These calculated values have been blurred a little, so none is exact

Calculations on a nearest-neighbor pair of a Zr_Hf substitution and lanthanum at a hafnium site in polar orthorhombic HfO2 with approximate HSE06 yield a E_B (neutral) of 0.21 eV.